According to ML-r²SCAN, a neutral vacancy on the C sublattice in cubic V₃Al₂C (P4₁32, cubic) (C-rich chemical potentials) has an energy of formation of 1.8 eV.
At the ML-r²SCAN level, Mn3(BO3)2 (Pnnm) shows a clamped-ion permittivity ε∞ computed with the r2SCAN functional of 3.5.